| Compound | Method | Remark | φBn [eV] |
|---|---|---|---|
| AlP(001)–Ni3Si interface | ML-r2SCAN with HSE06 band edges | this method failed a lab check | 0.72 |
| Si(111)–PtGe2 interface, with segregated Y | ML-r2SCAN with HSE06 band edges | this method failed a lab check | 0.47 |
| AlGaN2(10-10)–Zr5Si3 interface | ML-r2SCAN with HSE06 band edges | this method failed a lab check | 1.56 |
| In2AsP(110)–V3Pt interface | ML-r2SCAN with HSE06 band edges | this method failed a lab check | -0.05 |
| CdTe(001)–Ti3Sb interface | ML-r2SCAN with HSE06 band edges | this method failed a lab check | 0.37 |
| O-terminated diamond(110)–Sn interface | ML-r2SCAN with HSE06 band edges | this method failed a lab check | 3.91 |
| diamond(100)–PdTe2 interface | ML-r2SCAN with HSE06 band edges | this method failed a lab check | 4.09 |
| Si(100)–ErAu interface | ML-r2SCAN with HSE06 band edges | this method failed a lab check; 4f levels left out | 0.14 |
| ZnO(000-1)–Ti3Pt interface | ML-r2SCAN with HSE06 band edges | this method failed a lab check | 0.01 |
| CdS(0001)–WC interface | ML-r2SCAN with HSE06 band edges | this method failed a lab check | -0.12 |
| ZnO(000-1)–VSn2 interface | ML-r2SCAN with HSE06 band edges | this method failed a lab check | 0.42 |
| Si(100)–AuAl2 interface, with segregated Ge | ML-r2SCAN with HSE06 band edges | this method failed a lab check | 0.62 |
| InGaAs2(001)–NbS interface | ML-r2SCAN with HSE06 band edges | this method failed a lab check | -0.07 |
| β-Ga2O3(100)–ReO3 interface | ML-r2SCAN with HSE06 band edges | this method failed a lab check | 2.19 |
| GaN(000-1)–LaPd5 interface | ML-r2SCAN with HSE06 band edges | this method failed a lab check | 2.05 |
| 4H-SiC(0001)–PtTe2 interface | ML-r2SCAN with HSE06 band edges | this method failed a lab check | 0.93 |
| AlGaN2(10-10)–YSe interface | ML-r2SCAN with HSE06 band edges | this method failed a lab check | 1.63 |
| β-Ga2O3(001)–WRh3 interface | ML-r2SCAN with HSE06 band edges | this method failed a lab check | 0.91 |
| SiGe(110)–Mg3La interface | ML-r2SCAN with HSE06 band edges | this method failed a lab check | 0.62 |
| Nb2AlC on O-terminated diamond(110) | ML-r2SCAN with HSE06 band edges | this method failed a lab check | 3.69 |
| AlGaN2(10-10)–VB interface | ML-r2SCAN with HSE06 band edges | this method failed a lab check | 1.68 |
| diamond(110)–YAu interface | ML-r2SCAN with HSE06 band edges | this method failed a lab check | 4.28 |
| O-terminated diamond(100)–PdIn interface | ML-r2SCAN with HSE06 band edges | this method failed a lab check | 3.35 |
| AlGaSb2(001)–TiNi interface | ML-r2SCAN with HSE06 band edges | this method failed a lab check | 0.41 |
| ZnSe(110)–NbGa3 interface | ML-r2SCAN with HSE06 band edges | this method failed a lab check | 0.86 |
| Hf on 4H-SiC(000-1) | ML-r2SCAN with HSE06 band edges | this method failed a lab check | 0.74 |
| diamond(111)–ZrOs2 interface | ML-r2SCAN with HSE06 band edges | this method failed a lab check | 4.01 |
| PtGe2 on GaN(0001) | ML-r2SCAN with HSE06 band edges | this method failed a lab check | 1.23 |
| AlN(000-1)–Ni5Ga3 interface | ML-r2SCAN with HSE06 band edges | this method failed a lab check | 2.96 |
| O-terminated diamond(100)–Rh2Si interface | ML-r2SCAN with HSE06 band edges | this method failed a lab check | 3.14 |
| GaN(0001)–CaSi interface | ML-r2SCAN with HSE06 band edges | this method failed a lab check | 0.43 |
| InP(100)–Hf2Pd interface | ML-r2SCAN with HSE06 band edges | this method failed a lab check | 0.28 |